## Pm-3m KMgF3(100) on R-3m GeSb2Te4(0001)
ML-r2SCAN+rVV10 with HSE06 band edges results
barrier height for holes going from KMgF₃ to GeSb₂Te₄: -4.42 eV

## cubic InAs(110)/cubic CaF₂(110) junction
ML-r2SCAN+rVV10 with HSE06 band edges results
barrier height for holes going from InAs to CaF₂: 5.26 eV

## P-3m1 Rb2PtC2(11-20) on C2/c BiVO4(110)
ML-r2SCAN+rVV10 with HSE06 band edges results
barrier height for holes going from Rb₂PtC₂ to BiVO₄: 2.71 eV

## tetragonal AlInAs₂(112) [zincblende (110)]/orthorhombic BaZnOS(011) junction
ML-r2SCAN+rVV10 with HSE06 band edges results
barrier height for holes going from AlInAs₂ to BaZnOS: 0.93 eV

## orthorhombic Si₂CN₄(100)/rhombohedral KYS₂(101̄1) junction
ML-r2SCAN+rVV10 with HSE06 band edges results
barrier height for holes going from Si₂CN₄ to KYS₂: -0.85 eV

## rocksaline MgMoN₂(101̄2)/tetragonal Ba₃SiO₅(001) junction
ML-r2SCAN+rVV10 with HSE06 band edges results
barrier height for holes going from MgMoN₂ to Ba₃SiO₅: 1.97 eV

## P2/c MgWO4(010) on P-4m2 InGaP2(112) [zincblende (110)]
ML-r2SCAN+rVV10 with HSE06 band edges results
barrier height for holes going from MgWO₄ to InGaP₂: -3.00 eV

## tetragonal KN₃(001)/rhombohedral BaTiO₃(112̄0) junction
ML-r2SCAN+rVV10 with HSE06 band edges results
barrier height for holes going from KN₃ to BaTiO₃: 0.67 eV

## cubic ScAuSn(110)/tetragonal PdS(110) junction, fit 2
ML-r2SCAN+rVV10 with HSE06 band edges results
barrier height for holes going from ScAuSn to PdS: 1.12 eV

## tetragonal TlSe(100)/cubic SrO(100) junction
ML-r2SCAN+rVV10 with HSE06 band edges results
barrier height for holes going from TlSe to SrO: 0.39 eV

## stannite Ag₂ZnSnS₄(001)/rhombohedral Ca₂PI(0001) junction
ML-r2SCAN+rVV10 with HSE06 band edges results
barrier height for holes going from Ag₂ZnSnS₄ to Ca₂PI: 0.15 eV

## tetragonal InGaAs₂(112) [zincblende (110)]/orthorhombic BaTiO₃(010) junction
ML-r2SCAN+rVV10 with HSE06 band edges results
barrier height for holes going from InGaAs₂ to BaTiO₃: 3.42 eV

## cubic AlAs(110)/corundum-type Mg₄Nb₂O₉(0001) junction
ML-r2SCAN+rVV10 with HSE06 band edges results
barrier height for holes going from AlAs to Mg₄Nb₂O₉: 2.16 eV

## cubic LiI(100)/rhombohedral Bi₂Te₂S(0001) junction, fit 2
ML-r2SCAN+rVV10 with HSE06 band edges results
barrier height for holes going from LiI to Bi₂Te₂S: -0.86 eV

## tetragonal LuVO₄(100)/rhombohedral RbYS₂(101̄4) junction
ML-r2SCAN+rVV10 with HSE06 band edges results
barrier height for holes going from LuVO₄ to RbYS₂: -2.81 eV

## orthorhombic MgB₄(001)/rhombohedral MgPdF₆(011̄2) junction
ML-r2SCAN+rVV10 with HSE06 band edges results
barrier height for holes going from MgB₄ to MgPdF₆: 3.37 eV